Estimates for ideal, clean interfaces

crystal  functional  remark  result
TbMg(111) grown on Ti6O(0001)  ML-estimated r2SCAN+rVV10  -  ideal work of separation (W_sep) 2.94 J m⁻²
Pm-3m K3AuO(100) on P3121 GeO2(10-11)  ML-estimated r2SCAN+rVV10  -  ideal work of separation (W_sep) 1.15 J m⁻²
Ir(110) grown on LaPt2(110)  ML-estimated r2SCAN+rVV10  -  ideal work of separation (W_sep) 4.73 J m⁻²
interface between Hf(0001) and TiC(110) (rock salt structure)  ML-estimated r2SCAN+rVV10  this method has passed no lab check, and failed one on pairs that react  separation work 4.94 J m⁻²
Y2C3(110) grown on SrHfO3(001)  ML-estimated r2SCAN+rVV10  this method failed a lab check: work of separation  ideal work of separation (W_sep) 1.76 J m⁻²
Nb3Al2C(110) grown on FeNi(100)  ML-estimated r2SCAN+rVV10  -  ideal work of separation (W_sep) 3.89 J m⁻²
interface between Sr(111) and CaWO4(001) (scheelite structure)  ML-estimated r2SCAN+rVV10  this method failed a lab check: a work of adhesion's change between two substrates  separation work 1.09 J m⁻²
interface between Pt(001) and NiSi2(110) (fluorite structure)  ML-estimated r2SCAN+rVV10  this method has passed no lab check, and failed one on pairs that react  separation work 4.43 J m⁻²
YAg(110) grown on SrF2(111)  ML-estimated r2SCAN+rVV10  this method failed a lab check: work of separation  ideal work of separation (W_sep) 0.88 J m⁻²
InP(110) grown on CsO(010)  ML-estimated r2SCAN+rVV10  -  ideal work of separation (W_sep) 0.45 J m⁻²
interface between Al3Sc(111) and Al-terminated AlB2(0001) (aluminium diboride structure)  ML-estimated r2SCAN+rVV10  this method has passed no lab check, and failed one on pairs that react  separation work 2.24 J m⁻²
Ge3N4(10-10) grown on BiOBr(001)  ML-estimated r2SCAN+rVV10  -  ideal work of separation (W_sep) 0.38 J m⁻²
Pb2O3(10-1) grown on NaCl(100)  ML-estimated r2SCAN+rVV10  -  ideal work of separation (W_sep) 0.38 J m⁻²
Im-3m Mo(100) on Pnnm PtGe2(110)  ML-estimated r2SCAN+rVV10  -  ideal work of separation (W_sep) 3.65 J m⁻²
IrGe(011) grown on ZrTe2(0001)  ML-estimated r2SCAN+rVV10  -  ideal work of separation (W_sep) 0.68 J m⁻²
interface between La(111) and TiAl-terminated Ti3AlC(001) (antiperovskite structure)  ML-estimated r2SCAN+rVV10  this method has passed no lab check, and failed one on pairs that react  separation work 2.18 J m⁻²
cubic CdS(111)A grown on RbHoSe2(0001)  ML-estimated r2SCAN+rVV10  -  ideal work of separation (W_sep) 0.3 J m⁻²
Fd-3m LaRh2(111) on P-3m1 BaMg2Sb2(0001)  ML-estimated r2SCAN+rVV10  this method failed a lab check: work of separation  ideal work of separation (W_sep) 1.98 J m⁻²
SrPd5(10-10) grown on Mg4Ta2O9(0001)  ML-estimated r2SCAN+rVV10  this method failed a lab check: work of separation  ideal work of separation (W_sep) 1.01 J m⁻²
TmTl(111) grown on PdCu3(110)  ML-estimated r2SCAN+rVV10  -  ideal work of separation (W_sep) 3.1 J m⁻²
LuRh2(111) grown on TaN(10-10) (P-62m)  ML-estimated r2SCAN+rVV10  -  ideal work of separation (W_sep) 4.23 J m⁻²
Nb3Pt(111) grown on TiSi2(010) (Fddd)  ML-estimated r2SCAN+rVV10  -  ideal work of separation (W_sep) 4.13 J m⁻²
I4/m Zr5Te4(100) on P4/mmm CoPt(001)  ML-estimated r2SCAN+rVV10  -  ideal work of separation (W_sep) 2.37 J m⁻²
LuNiSb(100) grown on cubic GeTe(110)  ML-estimated r2SCAN+rVV10  -  ideal work of separation (W_sep) 1.54 J m⁻²
Cmcm YGe(001) on F-43m SiGe(110)  ML-estimated r2SCAN+rVV10  this method failed a lab check: work of separation  ideal work of separation (W_sep) 1.71 J m⁻²
fcc Co(100) grown on ScNbO4(110)  ML-estimated r2SCAN+rVV10  this method failed a lab check: work of separation  ideal work of separation (W_sep) 1.3 J m⁻²
Pmmn Cu3Ge(001) on I4/mcm Fe2B(001)  ML-estimated r2SCAN+rVV10  -  ideal work of separation (W_sep) 3.3 J m⁻²
P63/mmc Mo2GaC(0001) on P-3m1 Ni2In3(0001)  ML-estimated r2SCAN+rVV10  -  ideal work of separation (W_sep) 3.14 J m⁻²
Ti3AlN(100) grown on Si(100)  ML-estimated r2SCAN+rVV10  this method failed a lab check: work of separation  ideal work of separation (W_sep) 2.48 J m⁻²
CrB4(101) grown on CaTiO3(010)  ML-estimated r2SCAN+rVV10  this method failed a lab check: work of separation  ideal work of separation (W_sep) 1.69 J m⁻²
LaRh(010) grown on LuPd(110)  ML-estimated r2SCAN+rVV10  -  ideal work of separation (W_sep) 1.81 J m⁻²
FePt(101) grown on YB12(111)  ML-estimated r2SCAN+rVV10  -  ideal work of separation (W_sep) 4.92 J m⁻²